Estimates from a network trained on simulations for real and hypothetical materials (not first-principles results)

crystal & symmetry & case & functional & E_mig [eV] \\
\hline
tetragonal Ga₂NbPd & P4/mmm & Ga vacancy (V_Ga) diffusion, path: the easiest & ML-r2SCAN on a learned potential's paths & 0.65 \\
Ag2SiS3 & Cc & Ag migration by the interstitial mechanism, charge: 1, path: the easiest & ML-r2SCAN on a learned potential's paths & 0.06 \\
cubic Cu₃Ni & Pm3̄m & Cu vacancy (V_Cu) diffusion, path: the easiest & ML-r2SCAN on a learned potential's paths & 0.83 \\
orthorhombic Al₆FeNi₅ & Cmmm & Fe vacancy (V_Fe) diffusion, path: the easiest & ML-r2SCAN on a learned potential's paths & 2.07 \\
cubic Fe₃₃Mg₅Rh₁₁Sn₁₅ & Pm3̄m & Fe vacancy (V_Fe) diffusion, path: the easiest & ML-r2SCAN on a learned potential's paths & 1.04 \\
rhombohedral Bi₂P₆Sn₃ & R3̄m & P vacancy (V_P) diffusion, path: the easiest & ML-r2SCAN+rVV10 on a learned potential's paths & 0.88 \\
orthorhombic S₃Sb₂ & Pnma & S vacancy (V_S) diffusion, ion charge: -2, path: the easiest & ML-r2SCAN+rVV10 on a learned potential's paths & 0.64 \\
Zn2VO4 & I4/mmm & Zn migration by the vacancy mechanism, charge: 2, path: the easiest & ML-r2SCAN+U on a learned potential's paths & 0.50 \\
tetragonal O₄PbSr₂ & I4/mmm & Sr vacancy (V_Sr) diffusion, ion charge: 2, path: the easiest & ML-HSE06 on a learned potential's paths & 1.03 \\
monoclinic Fe₇Pd₅ & C2/m & Fe vacancy (V_Fe) diffusion, path: the easiest & ML-r2SCAN on a learned potential's paths & 0.67 \\
BeCdTe2 & P-4m2 & Cd migration by the vacancy mechanism, charge: 2, path: the easiest & ML-HSE06 on a learned potential's paths & 0.82 \\
monoclinic Cl₃O₁₀Se₂Tb₅ & C2/m & Cl diffusing interstitially, ion charge: -1, path: the easiest & ML-HSE06 on a learned potential's paths & 0.68 \\